| Compound | Space group | Method | Electron mass parallel to the c-axis [m_e] |
|---|---|---|---|
| Ti(IO₃)₂ | Pbca | ML-r2SCAN+rVV10 | 1.4 |
| NaNiMnO₄ | Imma | ML-r2SCAN+U | 1.9 |
| Na2NbAsN4 | I-4 | ML-r2SCAN | 1.1 |
| CsNaO₃ | Cmc2₁ | ML-r2SCAN+rVV10 | 4 |
| Cs₄Rb₂Ti₃Cd₃S₁₂ | P1̄ | ML-r2SCAN+rVV10 | 8 |
| CrSnCeF₆ | P3̄1c | ML-r2SCAN+U | 5 |
| AgGe21Rh15Se2S21 | P-1 | ML-r2SCAN | 0.7 |
| Na₃FeTe₂O₉ | C2/m | ML-r2SCAN+U | 0.4 |
| NH₄AuSiSe₄ | I4̄ | ML-r2SCAN+rVV10 | 0.7 |
| K₈Sr₃Sn₃Sb₄As₄ | P1̄ | ML-r2SCAN+rVV10 | 0.6 |
| AgSn₂Br₁₁ | Ibam | ML-r2SCAN+rVV10 | 3 |
| NaLiSeO4 | P31c | ML-r2SCAN | 0.6 |
| HgMo(SCN)₄ | I4̄ | ML-r2SCAN | 4 |
| SrNi₂(AsO₄)₂ | R3̄ | ML-r2SCAN+U | 0.5 |
| K₂HgSe₂ | I4/mmm | ML-r2SCAN | 0.3 |
| YLaV2Ca8 | I-4m2 | ML-r2SCAN | 1.9 |
| Ca₃SiN₃H | Cmce | ML-r2SCAN | 1.4 |
| Rb₃Ac(AsO₄)₂ | P3̄m1 | ML-r2SCAN | 0.5 |
| RbCa₂PaO₅ | Immm | ML-r2SCAN | 13 |
| Sr₂SnSe₃ | Pnma | ML-r2SCAN+rVV10 | 1.0 |
| Sn₂GeBr₆ | R3̄ | ML-r2SCAN+rVV10 | 1.5 |
| AgScGeSe₃ | Cmcm | ML-r2SCAN | 0.6 |
| Y₄GeP₃O₁₂ | P1̄ | ML-r2SCAN+U | 2.8 |
| Ge₅H₉HfO₄ | Ibam | ML-r2SCAN+rVV10 | 2.0 |
| BaSrMg6Si2N8 | P21 | ML-r2SCAN | 0.7 |
| CaSe2 | Pnnm | ML-r2SCAN+rVV10 | 0.6 |
| CsLaCl2F2 | P4/mmm | ML-r2SCAN+rVV10 | 8 |
| Sr₄Bi₂S | Cmce | ML-r2SCAN+rVV10 | 0.16 |
| Al₂GaCo₉O₁₈ | Cmc2₁ | ML-r2SCAN | 3 |
| RbNaAl₂O(AsO₄)₂ | Pnma | ML-r2SCAN | 0.5 |
| Mg2Ga2S5 | P-3m1 | ML-r2SCAN+rVV10 | 0.4 |
| Mg₉In₁₂Cu₂Te₁₈Se₁₀ | R3 | ML-r2SCAN+rVV10 | 0.20 |